Hf2Pd4Ir9 (space group I4/m) was studied in ML-DFT (r2SCAN), where its bulk modulus equals 281 GPa.

Within ML-r2SCAN with HSE06 band edges, C on O's site in Rh2O3 (space group Pbcn) (remark: further charges may be stable) is found to have a transition level above valence band (0/-1) of 1.25 eV.